Surrogate-model predictions

When the selenium–titanium complex (Se(O)–Ti(Zr)) in m-zirconia is calculated with ML-HSE, the association energy for neutral defects (> 0 is attractive) is 0.63 eV.